Neural-network predictions for known or invented materials (not calculations):

Ni5P2 (#185)
functional: ML-r²SCAN
remark: without LO-TO splitting
highest Γ-point phonon frequency: 448 cm^-1

Ba3Al2Si2 (#71)
functional: ML-r²SCAN
remark: without LO-TO splitting
highest Γ-point phonon frequency: 381 cm^-1

Fr2Si4O9 (P63/m)
functional: ML-r²SCAN
remark: without LO-TO splitting
highest Γ-point phonon frequency: 1145 cm^-1

Ca3MgAlSb2Te2 (#29)
functional: ML-r2SCAN+rVV10
remark: without LO-TO splitting
highest Γ-point phonon frequency: 320 cm^-1

Rb3SbSeSO4 (P21/c)
functional: ML-r2SCAN+rVV10
remark: without LO-TO splitting
highest Γ-point phonon frequency: 905 cm^-1

Zr3AsC2 (#194)
functional: ML-r²SCAN
remark: without LO-TO splitting
highest Γ-point phonon frequency: 592 cm^-1

IrPuS4 (#12)
functional: ML-r2SCAN+rVV10
remark: without LO-TO splitting
highest Γ-point phonon frequency: 358 cm^-1

Na2Be3ZnTe7 (#6)
functional: ML-r2SCAN+rVV10
remark: without LO-TO splitting
highest Γ-point phonon frequency: 521 cm^-1